Learned estimates of DFT results for real and hypothetical materials (not calculations).

Formula	Symmetry	Functional	Remark	Result
interface of InAs with Al0.25In0.75Sb, strained to InAs0.1875Sb0.8125 (001)	-	ML-HSE06 + spin-orbit coupling	this method failed a lab check	valence band discontinuity ΔE_v (positive if higher in the first layer) -0.16 eV
Sr3PbO4	Pm-3m	ML-r²SCAN	-	ε_s 52.5
ZrZnCuGe	P-3m1	ML-r²SCAN	-	plasma frequency 3.42 eV
ZrNbSm2	P4/mmm	ML-r²SCAN	-	shear modulus μ 24.9 GPa
amorphous B55P27Zr18 oxide	-	ML-r²SCAN+rVV10	a learned potential made the glass	gravimetric density 2.74 g cm⁻³
SrPt2GaSn	I4mm	ML-r²SCAN	-	B_0 91 GPa
Rb2SeBr4Cl2	I4/mmm	ML-r²SCAN+rVV10	-	predicted bandgap energy 1.88 eV
non-crystalline Pb–Sn (92 at.% Pb and 8 at.% Sn)	-	ML-r²SCAN+rVV10	a learned potential made the glass	formation energy per atom (E_form) -0.01 eV per atom